Rough figures, taken from calculations and perturbed at random.

Applied to a Σ3(111) grain boundary in Mo with S in hole 1, approximate r2SCAN (Ansatz, on a learned potential's structure, mesh ang: 32) gives the ΔE_seg per defect as about -1.8 eV.
The approximate r2SCAN prediction for the ΔE_seg per defect of a Σ17(410) cobalt grain boundary with fluorine atoms occupying interstices 1 and 3 is about -2.28 eV.
According to approximate r2SCAN, the ΔE_seg per defect for a Σ11(332) GB in Rh (configuration 2) containing interstitial C (site 1) and H (site 2), with S and C substituting for Rh at the open and compressed sites, respectively equals -0.06 eV.
Approximate r2SCAN (Ansatz, on a learned potential's structure, coarse mesh) puts the ΔE_seg per defect for the Mo Σ13(510) GB with interstitial C at site 1 at about -2.15 eV.
The approximate r2SCAN value of the ΔE_seg per defect for the Cl-doped Ir Σ11(332) grain boundary (loose and tight sites both substituted) is about -2.7 eV.
The ΔE_seg per defect for a Σ11(332) grain boundary in W with O in hole 3 and H for its roomy atom, according to approximate r2SCAN, is -1.4 eV.
If you need the ΔE_seg per defect for a Σ5(310) grain boundary in Cu with C in hole 1 and C in hole 2, approximate r2SCAN gives about -0.5 eV.
